Surrogate-model predictions

ML-estimated r2SCAN+rVV10 gives Pnnm FeSe2(101) on Pm-3m KMnF3(100) an interface separation energy of 0.63 J/m².
ML-estimated r2SCAN+rVV10 gives P63/mcm Hf5Si3(0001) on Pmn21 Cu2HgSiSe4(010) (remark: this method failed a lab check: work of separation) an interface separation energy of 2.56 J/m².
ML-estimated r2SCAN+rVV10 gives indium(001) deposited on silicon carbide (110) (F-43m) (remark: this method failed a lab check: work of separation) an interface separation energy of 1.89 J/m².
ML-estimated r2SCAN+rVV10 predicts that ruthenium ditelluride (110) deposited on nickel fluoride (110) has an interface separation energy of 0.62 J/m².